Estimates, from a fitted model

Columns: ML-estimated polycrystalline Young's modulus [gigapascals]; ML-estimated formation enthalpy [eV/atom]
Ta0.91V0.09C 515, -0.71
Sc0.3Ti2.7GeC2 305, -0.91
Au13Hg126 23.1, -0.01
Ni0.79V0.21Si 226, -0.47
B12Ba3GaLiO23 77, -2.82
B2C2Te 152, -0.01
CaGa2Ge2 91, -0.39
H7NbC8 20.7, 0.01
Ti5Ga2.1Ge0.9 [P6_3/mcm, no. 193] 182, -0.53
Co4Ge3P9Y [Im-3, no. 204] 221, -0.54
Nb6O23Sr6Ti 159, -3.19
BaO12Pd3Si4 84, -2.41
Ni0.6Au0.4 [Fm-3m] 143, 0.01
Zr0.44Ta0.096Nb0.384Sb0.08C 414, -0.82
Ti0.44V0.56C 485, -0.75
Rh2S 169, -0.32
FNbTa 188, -1.28
Sr0.9Ca0.1Tl2C2 74, 0.29
Te0.89Se0.11 41.3, -0.03
VCoNi [Fm-3m] 233, -0.16
AlCo3N 255, -0.43
Fe3.36Ge0.64N0.95 187, -0.10
Ti2.7Fe0.3 109, -0.05
CaH6O4Ti6 179, -1.63